Estimates for ideal, clean interfaces

## Pnma Sr3GeO(010) on R-3m B(01-12)
ML-predicted r2SCAN+rVV10 results
work per unit area to separate the interface into two free surfaces: 2.36 J m⁻²

## BaMoO3 (110)/copper dialuminide (110) interface
ML-predicted r2SCAN+rVV10 results
work per unit area to separate the interface into two free surfaces: 1.77 J m⁻²

## Ti2AlN (0001)/cobalt(II) oxide (100) interface
ML-predicted r2SCAN+rVV10 results
remark: this method failed a lab check: work of separation
work per unit area to separate the interface into two free surfaces: 1.86 J m⁻²

## LiPd (10-10)/Al2Ge2O7 (110) interface
ML-predicted r2SCAN+rVV10 results
remark: this method failed a lab check: work of separation
work per unit area to separate the interface into two free surfaces: 2.01 J m⁻²

## Fm-3m Pd(111) on Fm-3m NaCl(110)
ML-predicted r2SCAN+rVV10 results
remark: this method failed a lab check: work of separation
work per unit area to separate the interface into two free surfaces: 0.73 J m⁻²

## Nb3Pt (110)/PtCoO2 (0001) interface
ML-predicted r2SCAN+rVV10 results
work per unit area to separate the interface into two free surfaces: 6.62 J m⁻²

## Pm-3m MgPd(110) on Pnma CsPbBr3(010)
ML-predicted r2SCAN+rVV10 results
remark: this method failed a lab check: work of separation
work per unit area to separate the interface into two free surfaces: 0.82 J m⁻²

## NdCd (110)/iridium monosilicide (010) interface
ML-predicted r2SCAN+rVV10 results
work per unit area to separate the interface into two free surfaces: 3.1 J m⁻²